Machine-learning estimates, not calculations

Pm-3m AuZn(110)/P6_3/mmc Tm(10-10) stack by ML-predicted r2SCAN+rVV10 → work of separation 3.14 J/m²
InTaO4(010) (wolframite type)–Ce(111) interface by ML-predicted r2SCAN+rVV10 (remark: this method failed a lab check: a work of adhesion's change between two substrates) → work of separation 2.56 J/m²
P63/mmc Ti2GaN(0001) on Im-3m Mo(110) by ML-predicted r2SCAN+rVV10 → work of separation 5.73 J/m²
Fm-3m Pd(110)/Fm-3m LiBr(100) stack by ML-predicted r2SCAN+rVV10 (remark: this method failed a lab check: work of separation) → work of separation 0.85 J/m²
P-3m1 CaZn2P2(0001)/I222 Ag2BaSnS4(100) stack by ML-predicted r2SCAN+rVV10 → work of separation 0.52 J/m²
Pm-3m Fe4N(111)/P4/mmm MnIr(110) stack by ML-predicted r2SCAN+rVV10 → work of separation 4.56 J/m²
Fm-3m Co2FeAl(111) on I41md NbP(101) by ML-predicted r2SCAN+rVV10 → work of separation 4 J/m²
Fm-3m HfN(100) on Pnma NdRhO3(100) by ML-predicted r2SCAN+rVV10 (remark: this method failed a lab check: work of separation) → work of separation 3.54 J/m²